Estimated by a model fitted to DFT

## monoclinic HfO2 (space group No. 14), Br–In complex (Br_O–In_Hf)
ML-estimated hybrid DFT (HSE06) results
association energy ((Br_O-In_Hf) (q = 0) from Br_O (q = +1) + In_Hf (q = -1), positive = bound): 0.84 eV